A fitted model's guesses

With ML-HSE06, we obtain for MnFeP3Rh2WO15 [No. 146] a predicted band gap of 1.7 eV. Calculations on NaPaOSe2 [No. 94] with ML-HSE06 yield a predicted band gap of 2.2 eV. With ML-G0W0 with spin-orbit coupling, we obtain for MgAl4As4Se [No. 44] a predicted band gap of 2.7 eV. Calculations on Ho2MgHfO6 [P21/c] with ML-G0W0 with spin-orbit coupling (remark: 4f levels left out) yield a predicted band gap of 7.4 eV. Calculations on TlCu3PO6 [C2/m] with ML-HSE06 yield a predicted band gap of 3.0 eV. Calculations on VIO6 [R-3] with ML-HSE06 yield a predicted band gap of 2.5 eV. With ML-HSE06, we obtain for Ba2HgF6 [No. 19] a predicted band gap of 5.0 eV. Calculations on Sn3TeS2 [Immm] with ML-HSE06 yield a predicted band gap of 0.0 eV. With ML-HSE06, we obtain for Cs2MnI2Cl2 [No. 139] a predicted band gap of 4.5 eV. With ML-HSE06, we obtain for BiPaO4 [No. 227] a predicted band gap of 3.9 eV. With ML-GW (G0W0@r²SCAN), we obtain for Mo3SeO12 [No. 12] a predicted band gap of 3.0 eV. Calculations on InICl2 [Cccm] with ML-HSE06 yield a predicted band gap of 3.1 eV. With ML-DD-RSH-CAM with spin-orbit coupling, we obtain for MgGa2SnSe8 [No. 122] a predicted band gap of 2.0 eV. Calculations on KNaMg2Sb2 [No. 99] with ML-HSE06 yield a predicted band gap of 1.6 eV. With ML-HSE06, we obtain for Y4Sc2O9 [C2/m] a predicted band gap of 5.4 eV. With ML-HSE06, we obtain for KPbMgInSe4 [No. 74] a predicted band gap of 0.4 eV. Calculations on Rb3K(CrO4)Te [No. 160] with ML-HSE06 yield a predicted band gap of 2.0 eV. With ML-HSE06, we obtain for Tl2YBiSe4 [P2/m] a predicted band gap of 0.8 eV. With ML-HSE06, we obtain for In4HfTe4 [R-3] a predicted band gap of 0.2 eV. With ML-HSE06, we obtain for DyHf3Ir2 [No. 26] (remark: 4f levels left out) a predicted band gap of 0.0 eV. Calculations on C12H12Cl4N2O2Pu [No. 2] with ML-HSE06 yield a predicted band gap of 2.9 eV. Calculations on EuGe2VO7 [No. 5] with ML-HSE06 yield a predicted band gap of 1.0 eV. With ML-DD-r²SCANH with spin-orbit coupling, we obtain for Mg8TeSe2S5 [No. 5] a predicted band gap of 4.4 eV. With ML-HSE06, we obtain for AuGeNbO5 [P3c1] a predicted band gap of 1.7 eV. With ML-HSE06, we obtain for Ca2Pd(OH)8 [No. 14] a predicted band gap of 3.9 eV. With ML-DD-r²SCANH, we obtain for In2H3F3 [No. 155] a predicted band gap of 4.5 eV. Calculations on KLiNaSbS4 [I-4] with ML-HSE06 yield a predicted band gap of 3.4 eV. With ML-HSE06, we obtain for Zn2Mg2TeSe3 [No. 7] a predicted band gap of 2.8 eV. With ML-GW (G0W0@HSE06), we obtain for Au2SiHf3 [No. 19] a predicted band gap of 0.2 eV. Calculations on Rb2ZnO2 [No. 72] with ML-HSE06 yield a predicted band gap of 3.5 eV. With ML-HSE06, we obtain for Th4AuAs3 [I4/mmm] a predicted band gap of 0.0 eV. Calculations on Li2Sc2SeO3 [P4/m] with ML-HSE06 yield a predicted band gap of 3.3 eV.